Ca₂Au₂ZnIn₃ (Cm)
functional: ML-DFT-r2SCAN
dip reflectivity R_dip: 55.5 %

Ac₂Pt₂O₇ (Fd3̄m), at 300 K
functional: ML-DFT-r2SCAN
median group velocity vg of the heat carriers: 2.49 km s⁻¹

Y8PtAs3Te4 (R-3m)
functional: ML-DFT-r2SCAN
ε″ (interband, 3 eV): 8.5

LaOSe (I4/mmm)
functional: ML-DFT-r2SCAN
C66: 48.4 GPa